# Properties predicted by machine learning for real and hypothetical materials

1. Hg3OF5 (Pc): ML-DFT-r2SCAN hole mass 6.1 m_e
2. amorphous TiO₂-ZrO₂-BaO-B₂O₃ (34.1 mol% ZrO₂, 20.9 mol% BaO and 9.9 mol% B₂O₃, balance TiO₂): ML-DFT-r2SCAN (remark: a learned potential made the glass) static dielectric constant 17.3
3. SnO₂(101) [P4₂/mnm] on top of Cu₂SnTe₃(010) [Imm2]: ML-r²SCAN+rVV10 (remark: this method failed a lab check) work of separation 0.68 J/m²
4. Hf₂Ga₃FeSi₄Pd₄ (I4/mmm): ML-DFT-r2SCAN bulk modulus 148 GPa